{"compound": "Na2BaGeP2", "space_group": "Pm-3m", "method": "ML-r²SCAN+rVV10", "bulk modulus K [GPa]": 40.7}
{"compound": "NaCl(100) on a La2Hf2O7(110) substrate", "method": "ML-r²SCAN+rVV10 with HSE06 band edges", "valence band discontinuity ΔEv (positive if higher in NaCl) [eV]": -0.72}
{"compound": "C8H6N2S4", "space_group": "P1", "method": "ML-r²SCAN+rVV10", "estimated band-gap energy [eV]": 2.17}
{"compound": "a-Zr0.9Si0.1O2/Si3Ge stack", "method": "ML-r²SCAN with hybrid band edges", "remark": "a learned potential made the glass; this method failed a lab check", "conduction band discontinuity ΔEc (positive if higher in Zr0.9Si0.1O2) [eV]": 1.44}
{"compound": "Hg27S26Br", "space_group": "F-43m", "system": "(110) surface", "method": "ML-r2SCAN meta-GGA", "electron work function [eV]": 5.61}
{"compound": "TiSrIr2", "space_group": "P4/mmm", "system": "(111) surface", "method": "ML-r2SCAN meta-GGA", "electron work function [eV]": 3.23}
{"compound": "S-As-Te-Si glass (23 at.% As, 12 at.% Te and 4 at.% Si, balance S)", "method": "ML-r²SCAN+D3", "remark": "a learned potential made the glass", "estimated bandgap without tail states [eV]": 1.75}
{"compound": "Nb2InN", "space_group": "P63/mmc", "system": "N migration by the vacancy mechanism, path: the easiest", "method": "ML-r²SCAN on a learned potential's paths", "diffusion energy barrier [eV]": 2.71}